Estimates, from a fitted model

# ML-estimated band gap E_g [eV]; ML-estimated thermal expansion coefficient [10⁻⁶/K]
In8S2.91Te12.09 is 1.10 14.2
YBa2WO6 is 1.23 8.4
YbHS is 1.63 16.3
Yb0.2Lu0.8H2ClO2 is 4.18 14.4
Ne0.9Nb0.1 is 9.11 39.1
GaInNi2O5 [Imma] is 2.82 9.7
CuNaI3 is 1.88 30.3
K3Sb0.3Bi1.7Cl9 is 2.85 31.8
MoNi3V2LaO7 is 0.49 11.2
ErFe4P12 is 0.23 8.5
Te3Mo2Se4I8O2 is 1.12 25.3
Ga0.42Cu0.5Se3.58 is 1.42 15.9
Sr8.007Ge2.043Bi7.949Se23.28S0.72 is 0.75 16.4
Rh3Nb4Gd3Ca4O23 is 2.10 9.2
H8Ga2TeO2N4Cl2 is 3.73 21.8
AgIn2Sb0.98P0.02Te2 is 0.54 6.8
RbNiO1.98I0.02 is 1.26 18.3
CoAl0.81Ga0.19O2 is 2.98 8.8
SmRb3Br6 is 4.85 34.2
InGd4AsS9 is 2.27 12.3
La8Bi2O15 is 3.28 12.3
Ba0.5Sr0.5F2 [Fm-3m] is 10.44 20.0
ErSI is 3.55 16.3
Cd3As0.2P1.8 is 0.52 13.4